Machine-learning estimates, not calculations

surrogate HSE06 gives substitutional Na on the Ga sublattice paired with interstitial F in wurtzite GaN a binding energy with the Fermi level at mid-gap of 0.27 eV. surrogate HSE06 predicts that a complex of a N interstitial and a Ni_i interstitial in silicon has a binding energy (positive if they attract) (Fermi level at the valence band's top) of 0.76 eV. ML-HSE06 predicts that N on S's site next to Si on S's site in 2H-MoS2 (P63/mmc) has an energy gain upon N_S(0) + Si_S(0) → N_S–Si_S(0) of 0.77 eV. surrogate HSE06 gives the Cd_B-La_B pair in cubic BN a binding energy evaluated at the conduction band's bottom of 0.07 eV. ML-predicted HSE06 gives P substituting for Hf beside substitutional Ba on the Hf sublattice in m-HfO2 a fixed-charge binding energy (q = -3) of 0.54 eV. ML-predicted HSE06 gives In on W's site next to a vacancy of W in 2H-WSe2 (P63/mmc) a binding energy of the neutral pair of 1.24 eV. ML-r2SCAN predicts that Fe_int [+3] in wurtzite AlN has a migration enthalpy of 2.13 eV. estimated HSE06 predicts that the K interstitial as a nearest neighbour of the Li-on-Ga substitution in monoclinic Ga2O3 has a neutral-state association energy of 4.01 eV. ML-HSE06 predicts that a complex of S on the C site and a F atom at an interstitial site in diamond (C) has a binding energy (positive if they attract) (S_C(+1) + F_i(-1) → S_C–F_i(0)) of 1.83 eV. ML-HSE06 gives a complex of Ge on the Sn sublattice and one B atom in place of a host Sn atom at nearest-neighbour separation in rutile SnO2 (P42/mnm) a binding energy (positive if they attract) (between neutral defects) of 0.31 eV. ML-estimated r2SCAN predicts that the +1 state of the interstitial Mn atom in zinc-blende InP has an energy barrier for diffusion (excluding formation) of 0.66 eV. estimated HSE06 predicts that the B_C-Na_i complex in 3C-SiC has a neutral binding energy of 2.46 eV. ML-HSE06 gives substitutional Na on the Si site with a single Na atom replacing Si as its nearest neighbour in beta-Si3N4 (P63/m) a complex binding energy, Na_Si(-3) + Na_Si(-3) → Na_Si–Na_Si(-6) of -2.69 eV. ML-estimated HSE06 predicts that tin in place of one silicon atom paired with yttrium on the silicon site in quartz (SiO2) (P3221) has a binding energy (positive if they attract) (between neutral defects) of 0.27 eV. ML-predicted HSE06 predicts that the C_Zr-Ca_Zr pair in monoclinic ZrO2 (remark: shallow levels aren't counted) has a -2/-4 charge-state transition energy above the VBM of 4.58 eV. ML-predicted HSE06 predicts that the first-neighbour pair formed by W occupying one Al site and the Ag_Al substitutional defect in rhombohedral LaAlO3 (R-3c) (remark: shallow levels aren't counted) has a -2/-3 level relative to the VBM of 5.29 eV. ML-estimated HSE06 predicts that the La_Ga-P_i pair in zinc-blende GaP (remark: shallow levels aren't counted) has a ε(+2/+1) − E_V of 0.18 eV. ML-estimated HSE06 gives interstitial Mn next to interstitial O in α-Al2O3 a pair binding energy (Mn_i(+3) + O_i(+1) → Mn_i–O_i(+4)) of -0.15 eV. ML-estimated r2SCAN predicts that Se on interstitial sites, q = 0 in Sc2O3 (bixbyite) has an energy barrier for diffusion (excluding formation) of 1.18 eV. ML-r2SCAN predicts that Sb atom at an interstitial site, q = +3 in zinc-blende BAs has a diffusion barrier of 2.62 eV. ML-estimated HSE06 predicts that Si occupying one Ca site adjacent to the F_i defect in fluorite CaF2 (remark: shallow levels aren't counted) has a +1/-1 ionization level above the VBM of 6.97 eV. ML-predicted HSE06 predicts that one Si atom in place of a host O atom as a nearest neighbour of an interstitial H atom in wurtzite BeO (remark: shallow levels aren't counted) has a 0/-1 ionization level above the VBM of 3.84 eV. ML-predicted HSE06 predicts that the first-neighbour pair formed by substitutional S on the O site and the Te-on-O substitution in Si2N2O (Cmc21) (remark: shallow levels aren't counted) has a transition level above valence band (+1/0) of 1.49 eV. ML-HSE06 predicts that Ga occupying one Ti site as a nearest neighbour of the W_Ti substitutional defect in rutile TiO2 has a binding energy for Ga_Ti(-1) + W_Ti(-1) → Ga_Ti–W_Ti(-2) of 0.01 eV. surrogate HSE06 predicts that the Te_S-H_i complex in zinc-blende ZnS has an energy lowering upon pairing, Te_S(0) + H_i(+1) → Te_S–H_i(+1) of 0.3 eV. ML-predicted r2SCAN predicts that La-site Ag with an adjacent La vacancy carrying total charge -5 in La2O3 (P-3m1) (hexagonal) has an energy barrier for diffusion (excluding formation) of 1.45 eV. surrogate HSE06 predicts that C on Si's site next to a vacancy of O in hafnon (HfSiO4) has a binding energy for C_Si(0) + v_O(0) → C_Si–v_O(0) of 0.76 eV. ML-predicted HSE06 gives the Ge interstitial with charge -2 in CdTe (zinc-blende) a hopping barrier for long-range diffusion of 0.91 eV. ML-HSE06 predicts that B substituting for Y next to a F atom occupying an O site in cubic Y2O3 (remark: shallow levels aren't counted) has a thermodynamic charge transition level (+1/-1) from the valence band of 4.78 eV. estimated HSE06 predicts that the Cl_O-Ti_Zn complex in wurtzite ZnO (P63mc) (remark: shallow levels aren't counted) has a (+3/+2) level measured from the valence band maximum of 1.78 eV. surrogate HSE06 gives a single Fe interstitial with Ni on the W sublattice as its nearest neighbour in bulk 2H-WS2 (remark: shallow levels aren't counted) a transition level below conduction band (+1/0) of 1.46 eV. surrogate HSE06 gives the vanadium interstitial next to an antimony atom occupying a silicon lattice site in zinc-blende SiGe (ordered alloy) a complex binding energy (positive if bound) for (Sb_Si–vanadium_i)^0 formed from Sb_Si^+1 + vanadium_i^0 + e⁻ of 0.37 eV.